Machine-learning estimates, not calculations

[surrogate r²SCAN+rVV10] Fm-3m Co2FeAl(111) on Pnma PdGe(011): W_sep = 3.2 J/m2
[surrogate r²SCAN+rVV10] HfC(100) on top of YOF(0001) (remark: this method failed a lab check: work of separation): W_sep = 0.92 J/m2
[surrogate r²SCAN+rVV10] Fm-3m Rh(111) on Pm-3n V3Si(110): W_sep = 5.81 J/m2
[surrogate r²SCAN+rVV10] Rb₂TeCl₆(100) on top of GeAsSe(001): W_sep = 0.15 J/m2